Estimates for ideal, clean interfaces

Formula  Functional  Remark  W_sep [J/m^2]
Co2AlSi2(0001)/CuAu(001) stack  ML-predicted r²SCAN+rVV10  -  3.36
TaB(111)/CdTe(111)B stack  ML-predicted r²SCAN+rVV10  this method failed a lab check: work of separation  1.54